Surrogate-model predictions.

According to ML-DD-RSH-CAM, a vanadium dopant on a praseodymium site in NaPrTe2 (Fd-3m) (remark: further charges may be stable; 4f levels left out) has a transition level above valence band (+1/0) of 0.01 eV.
At the ML-HSE06 hybrid DFT level, a silicon monovacancy in CdGa3SiP5 (P-1) (remark: further charges may be stable) shows a transition level above valence band (+1/0) of 0.65 eV.
At the ML-HSE06 hybrid DFT level, Al on K's site in Cu2KO4 (I41/a) (remark: further charges may be stable) shows a transition level above valence band (+1/0) of 1.59 eV.
According to ML-r²SCAN+rVV10 with HSE06 band edges, the iridium interstitial in TcSeS (P63mc) (remark: further charges may be stable) has a transition level above valence band (+1/0) of 0.55 eV.
At the ML-DD-RSH-CAM level, a niobium dopant on a zirconium site in Ba2ZrO4 (I4/mmm) (remark: further charges may be stable) shows a transition level above valence band (+1/0) of 4.48 eV.
At the ML-HSE06 hybrid DFT level, La on Sr's site in Sr2Bi2O7 (Imma) (remark: further charges may be stable) shows a transition level above valence band (+1/0) of 1.68 eV.
At the ML-HSE06 hybrid DFT level, S on O's site in SrSnTeO6 (P312) (remark: further charges may be stable) shows a transition level above valence band (+1/0) of 1.68 eV.
At the ML-r²SCAN+rVV10 with HSE06 band edges level, I on Te's site in SrTe3 (P-421m) (remark: further charges may be stable) shows a transition level above valence band (+1/0) of 1.08 eV.
At the ML-HSE06 hybrid DFT level, a cobalt antisite on the yttrium site in BaYCuCoO5 (P4mm) (remark: further charges may be stable) shows a transition level above valence band (+1/0) of 0.01 eV.
According to ML-HSE06 hybrid DFT, interstitial H in Sm2Ti2O5S2 (I4/mmm) (remark: further charges may be stable; 4f levels left out) has a transition level above valence band (+1/0) of 1.99 eV.
According to ML-r²SCAN with HSE06 band edges, an antimony antisite on the silicon site in chalcopyrite MgSiSb2 (remark: further charges may be stable) has a transition level above valence band (+1/0) of 0.97 eV.
At the ML-r²SCAN with HSE06 band edges level, an oxygen monovacancy in AlGeO3 (P-31m) (remark: further charges may be stable) shows a transition level above valence band (+1/0) of 1.67 eV.
At the ML-r²SCAN with HSE06 band edges level, C on O's site in Ba(BrO3)2·H2O (C2/c) (remark: further charges may be stable) shows a transition level above valence band (+1/0) of 2.53 eV.
According to ML-r²SCAN with HSE06 band edges, Nb on Hf's site in Ca2Al2Hf2O9 (Pbcn) (remark: further charges may be stable) has a transition level above valence band (+1/0) of 4.22 eV.
At the ML-DD-RSH-CAM level, Pd on Ga's site in Ba2GaNbO6 (Fm-3m) (remark: further charges may be stable) shows a transition level above valence band (+1/0) of 2.87 eV.
At the ML-HSE06 hybrid DFT level, Pd on Ga's site in GaAl3N4 (P-43m) (remark: further charges may be stable) shows a transition level above valence band (+1/0) of 1.32 eV.
At the ML-HSE06 hybrid DFT level, Hf on Ba's site in HfBaSi2O7 (C2) (remark: further charges may be stable) shows a transition level above valence band (+1/0) of 5.66 eV.
According to ML-r²SCAN+rVV10 with HSE06 band edges, a strontium dopant on a silver site in AgAl3As2Te2 (P-4m2) (remark: further charges may be stable) has a transition level above valence band (+1/0) of 1.47 eV.
At the ML-HSE06 hybrid DFT level, a chlorine dopant on a sulfur site in RuS2 (Pa-3) (remark: further charges may be stable) shows a transition level above valence band (+1/0) of 1.46 eV.
At the ML-r²SCAN with HSE06 band edges level, the hydrogen interstitial in Ti6VO12 (P1) (remark: further charges may be stable) shows a transition level above valence band (+1/0) of 1.21 eV.
At the ML-DD-RSH-CAM level, a sulfur dopant on a phosphorus site in Ba2In5P5 (Pnma) (remark: further charges may be stable) shows a transition level above valence band (+1/0) of 0.79 eV.
According to ML-HSE06 hybrid DFT, an erbium dopant on a calcium site in CaTiSiO5 (C2/c) (remark: further charges may be stable; 4f levels left out) has a transition level above valence band (+1/0) of 4.06 eV.
According to ML-DD-RSH-CAM, a fluorine dopant on an oxygen site in Ba4Bi2O (I4mm) (remark: further charges may be stable) has a transition level above valence band (+1/0) of 1.15 eV.
According to ML-HSE06 hybrid DFT, F on Se's site in CdSe (F-43m) (remark: further charges may be stable) has a transition level above valence band (+1/0) of 1.51 eV.
At the ML-r²SCAN+rVV10 with HSE06 band edges level, P on Cs's site in Cs2Sr2SbP (P4mm) (remark: further charges may be stable) shows a transition level above valence band (+1/0) of 0.60 eV.
According to ML-HSE06 hybrid DFT, an oxygen monovacancy in Rb2Li14Pb3O14 (Immm) (remark: further charges may be stable) has a transition level above valence band (+1/0) of 1.91 eV.
At the ML-r²SCAN with HSE06 band edges level, a silicon dopant on a gallium site in ZnGaOP (Pca21) (remark: further charges may be stable) shows a transition level above valence band (+1/0) of 1.92 eV.
According to ML-r²SCAN+rVV10 with HSE06 band edges, an oxygen dopant on an iodine site in ReI3 (P21/m) (remark: further charges may be stable) has a transition level above valence band (+1/0) of 0.24 eV.
According to ML-HSE06 hybrid DFT, a fluorine dopant on an oxygen site in Sr3La4O9 (R3) (remark: further charges may be stable) has a transition level above valence band (+1/0) of 4.50 eV.
According to ML-HSE06 hybrid DFT, N on S's site in CaMg3S4 (I-42m) (remark: further charges may be stable) has a transition level above valence band (+1/0) of 0.89 eV.
At the ML-DD-RSH-CAM level, a bromine dopant on an oxygen site in Lu2O3 (Ia-3) (remark: further charges may be stable) shows a transition level above valence band (+1/0) of 5.97 eV.
According to ML-DD-RSH-CAM, N vacancy in Si3N4 (P31c) (remark: further charges may be stable) has a transition level above valence band (+1/0) of 3.33 eV.